Please note that all values here are machine-learned estimates of the indicated method's results, not actual calculations or measurements. Some random noise has been added.

We consider the vacancy-dopant cluster BAl2V in diamond cubic Si, for which the estimated HSE total complex binding energy (summed formation energies of the neutral constituents minus that of the neutral cluster) is 3.06 eV.
We consider the Hf–Cd complex (Hf_i–Cd_Ge) in zinc-blende Si0.5Ge0.5 (F-43m, an ordered alloy), for which the estimated HSE Eb (neutral pair from neutral constituents, > 0 is attractive) is 2.1 eV.
For a sodium substitutional neighboring a rhenium substitutional (Na_Si–Re_Si) in diamond cubic Si (Fd-3m), the estimated HSE Eb (energy released on pairing) for neutral pair from neutral constituents is 1.96 eV.
Within estimated HSE, the binding energy Eb (energy released on pairing) for neutral defects for hydrogen in an interstitial position adjacent to nickel on a lattice site in α-Ge comes to 1.84 eV.
Within the estimated HSE approximation, the binding energy E_b (neutral pair from neutral constituents, positive means attraction) for Cd on Ge's site next to interstitial S in diamond-cubic Ge (Fd-3m) takes the value 1.01 eV.
Using estimated HSE, we find that the sequential binding energy (energy with which the preformed neutral cluster holds one further neutral interstitial) for α-Ge containing an interstitial fluorine atom attached to a cluster of one Al substituted next to a vacancy is about 2.08 eV.
The value we adopt for the estimated HSE pair binding energy for neutral pair from neutral constituents (energy released on pairing) of interstitial Nb next to interstitial Nb in diamond-cubic Ge (Fd-3m) is 1.5 eV.
